# ML estimates for materials that may not exist

compound  theory  remark  hole barrier from the first layer into the second [eV]
cadmium selenide–AlGaSb (Al content 68.75%) heterointerface on a (001) In0.34Al0.66As substrate  ML-HSE06+SOC  this method failed a lab check  -1.42
InAlP (In content 87.5%)–InAlAs (In content 31.25%) heterointerface on a (001) InP substrate  ML-HSE06+SOC  this method failed a lab check  -0.20